Estimated by a model fitted to DFT

1. diamond cubic silicon (space group Fd3̄m), complex of a substitutional Pd impurity and a vanadium interstitial: estimated HSE06 hybrid DFT binding energy (positive if they attract) (Pd_Si(0) + vanadium_i(+2) → Pd_Si–vanadium_i(+2)) 0.86 eV
2. h-BN (space group P63/mmc), interstitial Cr next to interstitial Cu: surrogate HSE06 binding energy for Cr_i(0) + Cu_i(0) → Cr_i–Cu_i(0) 2.09 eV
3. Ge, substitutional As dopant adjacent to the vanadium interstitial: surrogate HSE binding energy Eb (neutral defects, positive means attraction) 0.44 eV
4. sphalerite-type CdTe, Cl on Te's site next to interstitial N: ML-HSE06 neutral binding energy 1.86 eV